Estimated by a model fitted to DFT

monoclinic HfO2, Ni interstitial with interstitial Cu as its nearest neighbour
functional: surrogate HSE06
remark: shallow levels aren't counted
thermodynamic charge transition level (+1/-1) from the valence band: 4.72 eV